Estimates, from a fitted model

For each compound: ML-estimated bulk modulus [gigapascals]; ML-estimated enthalpy of formation [eV/atom]; ML-estimated mean atomic volume [Å³]
Rb3CoNi3F12 | 60, -2.6, 14.4
Gd0.1Ce0.9Ru4As12 | 130, -0.51, 18.1
SrMg(CO3)2 | 83, -2.4, 11.3
HfTaZrTi | 103, -0.06, 20
Os2P2O7 | 99, -1.6, 12.2
Bi1.9Sb0.1S3 | 36.4, -0.30, 25
CePRh (P-62m, #189) | 112, -1.4, 18.9
Ni4P4Se3 | 110, -0.40, 15.2
P6/mmm Nb0.29Mo0.71Ge2 | 164, -0.24, 15.6
Br0.54Cl0.46S | 8.4, -0.18, 29
Fd-3m Y2Pb2O7 | 164, -2.4, 13.6
Co0.65Rh0.35 | 210, -0.01, 12.2
Sn2PbO6 | 181, -1.6, 12.4
Ba2La4SiO10 | 105, -3.6, 16.6
NaNiCl3 (Pnma, #62) | 24.5, -1.4, 22
ZrCGe (P63mc, #186) | 153, -0.66, 14.7